formula & symmetry & theory & remark & predicted minimum direct energy gap [eV] \\
\hline
BaLaHfF$_9$ & Pc & ML-HSE06 & - & 9.1 \\
Pb$_2$TiSnO$_6$ & P4mm & ML-r2SCAN & - & 2.8 \\
Cs$_5$NiAs$_2$ & Cmcm & ML-GW (G0W0@HSE06) & - & 1.3 \\
KBH$_4$ & P$\bar{4}$2$_1$m & ML-r2SCAN & - & 6.7 \\
LiRuO$_2$ & C2/m & ML-HSE06 & - & 1.5 \\
Al$_8$B$_{21}$N$_3$O$_{48}$ & Pmn2$_1$ & ML-HSE06 & - & 3.8 \\
Mn2Zn4As3H3Se10O5 & P-1 & ML-r2SCAN+U & - & 1.5 \\
NbVCl$_6$ & Pm & ML-r2SCAN+rVV10 & - & 0.5 \\
ordered AlSb$_{0.5}$As$_{0.5}$ & I$\bar{4}$2d & ML-r2SCAN+rVV10 & - & 1.6 \\
BiErO$_3$ & Pnma & ML-HSE06 & 4f levels left out & 4.3 \\
Mn$_2$CrO$_6$ & P4$_2$/mnm & ML-r2SCAN & - & 0.4 \\
Cu(CO)(HCrO4) & P21/c & ML-r2SCAN+rVV10 & - & 0.9 \\
CoFe$_2$O$_3$ & Imm2 & ML-r2SCAN+U & - & 1.1 \\
Be$_2$GeS$_2$Br$_4$ & Ibam & ML-HSE06 & - & 3.2 \\
Na$_3$AlS$_3$ & Pnma & ML-r2SCAN+rVV10 & - & 3.7 \\
BaMn$_2$SnS$_6$ & Pmn2$_1$ & ML-HSEsol & - & 1.3 \\